Predictions of a model fitted to DFT for known or invented materials (not simulated directly).

Calculations on a film of P2_1/m TiS3(001) on I4/mmm Ca4As2O(001) with ML-r2SCAN+rVV10 (remark: this method failed a lab check) yield a work of separation W_sep of 0.64 J m-2.
Calculations on the (101) surface of Mn3Fe5B4 [Cmmm] with ML-DFT-r2SCAN yield a workfunction of 4.74 eV.
Calculations on Fe vacancy hopping in CuFe7 [Fm-3m] (path: the easiest) with ML-r2SCAN on a learned potential's paths yield a migration energy ΔE_m of 0.61 eV.
Calculations on the Li_Ca defect in Ba3Ca2Ge2N6 [C2/c] (optimal growth conditions for forming the defect) with ML-r2SCAN with HSE06 band edges (remark: further charges may be stable) yield a midgap formation energy of 1.12 eV.
Calculations on K2Pu(InO3)2 [R-3m] with ML-DFT-r2SCAN yield a predicted band gap of 1.05 eV.
With ML-DFT-r2SCAN, we obtain for a (10-10) slab of Sr3CdNb2O9 [P-3m1] (from the bulk band edges) an IP of 5.66 eV.
With ML-DD-RSH-CAM, we obtain for O on F's site in AlF3 [R-3c] (remark: further charges may be stable) an ε(0/-) − E_v of 8.01 eV.
Calculations on AlSiTe [R-3m] with ML-r2SCAN+D4 yield an average LTC at room temperature excluding isotope scattering, from r2SCAN Boltzmann transport calculations of 25.5 W/m-K.
With ML-HSE06 with spin–orbit coupling, we obtain for the ZnxCd1−xSe (x = 0.0625)/CdS1−xSex (x = 0.125) interface grown on InP(110) (remark: this method failed a lab check) a valence-band edge of Zn0.0625Cd0.9375Se above that of CdS0.875Se0.125 of 0.58 eV.
Calculations on a (001) slab of V5CrGe2 [P-4m2] with ML-DFT-r2SCAN yield a workfunction of 3.98 eV.
Calculations on the Ni3Si/O-terminated diamond(110) contact with ML-DFT-r2SCAN yield an interfacial energy per unit area (γ_int) of 0.56 J m-2.
With ML-DFT-r2SCAN, we obtain for YbCd3Ga2SbPd11 [P2/m] a free-carrier plasma frequency of 3.54 eV.
With ML-r2SCAN+rVV10 with HSE06 band edges, we obtain for Cu on Cd's site in MgCdSe2 [P3m1] (in the growth that favours it most) (remark: further charges may be stable) a midgap formation energy of 0.55 eV.
With ML-r2SCAN+rVV10, we obtain for a film of Imma Zn2SnO4(100) [spinel (110)] on R-3m Al4C3(0001) (remark: this method failed a lab check) a work of separation W_sep of 1.63 J m-2.
With ML-GW (G0W0 from r2SCAN), we obtain for Na3O(OH) [Pc] a predicted band gap of 5.23 eV.
Calculations on FeNb4S8 [C2/m] with ML-r2SCAN+rVV10 (remark: without LO-TO splitting) yield a highest optical phonon frequency at Γ of 406 cm-1.